According to ML-r²SCAN, a cubic InCa₃N(221) slab [Pm-3m, cubic] has a work function Φ of 2.74 eV.

At the ML-r²SCAN level, V4ZnSi3 [P2/m] shows a K0 of 163 GPa.

According to an ML model of the study of a defect (r2SCAN+rVV10, against HSE06's band edges, with one trapped carrier's self-interaction removed), P on S's site in CdZn2BeS4 [I-42m] (remark: further charges may be stable) has a mid-gap defect formation energy in the most favourable chemical-potential limit of 0.92 eV.

At the ML-r²SCAN level, the neutral point defect Va_Ga in monoclinic SrGa₂O₄ (strontium gallate) [P2₁, monoclinic] (Ga-rich limit) shows a defect formation enthalpy ΔHf of 8.83 eV.

At the ML-r²SCAN level, rhombohedral Hg₃NbLu₃S [R-3m, rhombohedral] shows a G of 35.8 GPa.

At the ML-r²SCAN level, tetragonal NbTi₂As₂ [P4/mbm, tetragonal] shows a heat of formation of -0.84 eV/atom.

According to ML-r²SCAN, triclinic ordered Cs₀.₅Rb₀.₅Sc₃Ga₃NO₂F₂₀ [P-1, triclinic] has a K0 of 27.4 GPa.

According to ML-HSE06 with spin–orbit coupling, Al0.125Ga0.875As/Al0.125Ga0.875As0.4375Sb0.5625 on GaAs(001) (remark: this method failed a lab check) has a CBM of Al₀.₁₂₅Ga₀.₈₇₅As₀.₄₃₇₅Sb₀.₅₆₂₅ relative to Al₀.₁₂₅Ga₀.₈₇₅As of 0.18 eV.

According to ML-r²SCAN, the (130) surface of Mg2NiIr2Si [Cmcm] has a r2SCAN Ead(NH₃) of -1.11 eV.

According to ML-r²SCAN, tetragonal PtIrMgSc [P4mm, tetragonal] has a plasma frequency of 3.40 eV.

According to ML-r²SCAN, hexagonal Eu₇H₁₂Br₂ [P-6, hexagonal] has an electron effective mass m* of 1.84 m0.

According to ML-r²SCAN, SrIn2O4 [P4/n] has an ε∞ of 3.98.

At the ML model of a learned potential level, a-Si₁₃As₁₇Te₄₄Se₂₆ (at.%) shows a ρ_mass of 4.55 g/cc.

At the ML-r²SCAN level, trigonal Tl₂Pd₂Ge [P-3m1, trigonal] shows a heat of formation of -0.20 eV/atom.

According to ML-r²SCAN, monoclinic Ag₂Zn₆Mg₄CaGe [Cm, monoclinic] has a plasma frequency of 4.57 eV.

According to ML-r²SCAN, trigonal Cr₂YCsO₈ [P-3m1, trigonal] has a hole mass of 4.1 m0.

According to an ML model of the study of a defect (r2SCAN, against HSE06's band edges), the point defect Fᵢ in orthorhombic Mg₃SrGe₆Se₁₀ [Cmcm, orthorhombic] (remark: further charges may be stable) has a mid-gap defect formation energy in the most favourable chemical-potential limit of 1.00 eV.

At the ML-r2SCAN with HSE06 band edges level, the point defect Hf_Al in cubic Al₃TlF₁₀ [Fm-3m, cubic] (in the growth limit that most favours this defect) (remark: further charges may be stable) shows a defect formation enthalpy with the Fermi energy at midgap of 0.51 eV.

According to ML-HSE06 with spin–orbit coupling, In0.0625Ga0.9375As0.5625Sb0.4375/InP on InP(001) (remark: this method failed a lab check) has a VBM of In₀.₀₆₂₅Ga₀.₉₃₇₅As₀.₅₆₂₅Sb₀.₄₃₇₅ relative to InP of 0.80 eV.

According to ML-r²SCAN, trigonal PuTlKCl₆ [P-31c, trigonal] has a heat of formation of -1.97 eV/atom.

According to ML-r2SCAN with hybrid band edges, amorphous Sc0.8Al0.2O1.5 on In2AsP (remark: a learned potential made the glass; this method failed a lab check) has a ΔEc (barrier for electrons) of 3.10 eV.

At the ML-HSE06 level, the point defect Mn_Zn in monoclinic Sn₈PdZn₁₅O₃₂ [C2/m, monoclinic] (remark: further charges may be stable) shows a (1+/0) CTL above the VBM of 0.90 eV.

At the ML-RPBE level, a cubic FeO₃(221) slab [Pm-3m, cubic] shows a surface formation energy of 0.17 J m⁻².

According to ML-r2SCAN with hybrid band edges, the a-B₀.₆Nd₀.₄O₁.₅/silicon insulator-semiconductor interface (remark: a learned potential made the glass; this method failed a lab check; 4f levels left out) has a ΔEc (barrier for electrons) of 2.46 eV.